Estimated by a model fitted to DFT

Compound  Theory  Remark  Work of separation W_sep [J m-2]
hexagonal BaAgSb (11-20) covered by trigonal CaMg₂Sb₂ (0001)  ML-estimated r2SCAN+rVV10  -  0.88
iridium (001) on O-terminated PtCoO₂ (01−11)  ML-estimated r2SCAN+rVV10  this method has passed no lab check, and failed one on pairs that react  2.9
P-3m1 Ac2O3(0001) on P4mm BaTiO3(100)  ML-estimated r2SCAN+rVV10  -  1.69
Im-3m Na(110) on I4/mcm Mo2B(101)  ML-estimated r2SCAN+rVV10  -  1.44
I4/mmm NbPd3(001) on Pnma SrHfO3(101)  ML-estimated r2SCAN+rVV10  this method failed a lab check: work of separation  2.51
La(111) on Ti-ended Ti3AlC2(0001) (312 MAX structure)  ML-estimated r2SCAN+rVV10  this method has passed no lab check, and failed one on pairs that react  2.64
potassium (110) on barium fluoride (111)  ML-estimated r2SCAN+rVV10  this method failed a lab check: a work of adhesion's change between two substrates  0.3
tetragonal SrAu₂O₄ (100) covered by face-centered cubic platinum (100)  ML-estimated r2SCAN+rVV10  this method failed a lab check: work of separation  2.49
cubic mercuric fluoride (110) covered by α-CaF₂ (110)  ML-estimated r2SCAN+rVV10  -  1.39
tetragonal strontium orthotitanate (001) covered by hexagonal yttrium diboride (11-20)  ML-estimated r2SCAN+rVV10  this method failed a lab check: work of separation  1.58
P-6m2 TaN(10-11) on I41/amd ZrSiO4(110)  ML-estimated r2SCAN+rVV10  this method failed a lab check: work of separation  2.16
aluminum (001) on N-terminated ditantalum nitride (11−21)  ML-estimated r2SCAN+rVV10  this method has passed no lab check, and failed one on pairs that react  2.04
tetragonal Sr₄As₂O (001) covered by hexagonal SrAg₅ (0001)  ML-estimated r2SCAN+rVV10  this method failed a lab check: work of separation  1.03
tetragonal diplatinum silicide (101) covered by hexagonal scandium monotelluride (10-10)  ML-estimated r2SCAN+rVV10  -  1.38
tetragonal Mo₃B₂ (100) covered by orthorhombic iron monoboride (001)  ML-estimated r2SCAN+rVV10  -  3.78
orthorhombic zinc germanium nitride (100) covered by cubic iridium (111)  ML-estimated r2SCAN+rVV10  this method failed a lab check: work of separation  2.76